Estimated by a model fitted to DFT

{"compound": "Fm-3m Co(100) on Pmn21 Cu2MgSiS4(010)", "method": "surrogate r2SCAN+rVV10", "remark": "this method failed a lab check: work of separation", "interface separation energy [J/m^2]": 1.46}
{"compound": "Fm-3m Pt(110) on Pm-3m BaSnO3(110)", "method": "surrogate r2SCAN+rVV10", "remark": "this method failed a lab check: work of separation", "interface separation energy [J/m^2]": 1.92}
{"compound": "BaNbO3(110) with a SrRuO3(010) overlayer", "method": "surrogate r2SCAN+rVV10", "interface separation energy [J/m^2]": 2.17}
{"compound": "PbSb2O6(10-11) with a Pd2Ge(11-21) overlayer", "method": "surrogate r2SCAN+rVV10", "remark": "this method failed a lab check: work of separation", "interface separation energy [J/m^2]": 1.36}